crystal	symmetry	system	functional	remark	ionisation energy [eV]
Ag3TaS4(011) surface	Pnma	-	ML-r2SCAN+rVV10	-	5.8
GeAsO4(001) surface	P2_1	-	ML-r2SCAN+rVV10	-	7.9
InSi4S(10-11) surface	R-3m	-	ML-r2SCAN+rVV10	-	5.1
Ca3VCrO17(111) surface	Pnc2	-	ML-r2SCAN+U+rVV10	-	6.3
ordered MgSe0.2S0.8(10-10) surface	R-3m	-	ML-r2SCAN+rVV10	-	5.7
YCu2O4(101) surface	I4_1/a	-	ML-DFT (r2SCAN)	-	5.1
ZnBeTe2(010) surface	Pmc2_1	-	ML-DFT (r2SCAN)	-	5.3
AgBiMnSeO6(10-2) surface	P2_1	-	ML-DFT (r2SCAN)	-	4.9
YZrTaN4	Pnma	(201) surface	ML-DFT (r2SCAN)	-	4.5
RbMg4Sb3(111) surface	P2_1	-	ML-r2SCAN+rVV10	-	3.9
Ge3P4	Pnma	(011) surface	ML-DFT (r2SCAN)	-	5.4
Gd3NdTa12O36(010) surface	Cm	-	ML-DFT (r2SCAN)	4f levels left out	6.7
Nd2SiO5(20-1) surface	C2/c	-	ML-DFT (r2SCAN)	4f levels left out	6.1
BiYSe3(10-1) surface	P2_1/m	-	ML-r2SCAN+rVV10	-	5.7
AgSiAsO(11-20) surface	R3m	-	ML-DFT (r2SCAN)	-	5.2
ZnIn2Br4(110) surface	Pbam	-	ML-DFT (r2SCAN)	-	5.6
CaLa2HfO6(3-1-21) surface	R3	-	ML-DFT (r2SCAN)	-	4.9
Li2TaNbO6(02-21) surface	R3	-	ML-DFT (r2SCAN)	-	7.1
Fe2AlVO6(111) surface	Fm-3m	-	ML-DFT (r2SCAN)	-	4.8
MnTi2O5(101) surface	Pbam	-	ML-r2SCAN+rVV10	-	5.2
C20H20CoN2O8(11-1) surface	P-1	-	ML-r2SCAN+rVV10	-	4.9
C20H15ClN2O(010) surface	P-1	-	ML-r2SCAN+rVV10	-	5.1
MgAl2SnN4(010) surface	Pc	-	ML-DFT (r2SCAN)	-	5.1
Cs2Cu3O4(0001) surface	R-3m	-	ML-r2SCAN+U+rVV10	-	1.9
BeTeSe2(001) surface	P2_1/c	-	ML-r2SCAN+rVV10	-	5.2
Sr2ZnO3(10-12) surface	P-3m1	-	ML-DFT (r2SCAN)	-	3.8
Ca2B6O11(100) surface	P4_2/mnm	-	ML-DFT (r2SCAN)	-	6.9
BaIn6Ge2Te12(010) surface	Cmc2_1	-	ML-r2SCAN+rVV10	-	5.1
Y2VO5	Pnnm	(101) surface	ML-DFT (r2SCAN)	-	3.9
Tl3Sr2NpSe6	C2/m	(001) surface	ML-r2SCAN+rVV10	-	4.7
La4CuO2(O2)3	Cc	(001) surface	ML-r2SCAN+U+rVV10	-	5.2
ZnSiP2(100) surface	Pna2_1	-	ML-r2SCAN+rVV10	-	5.6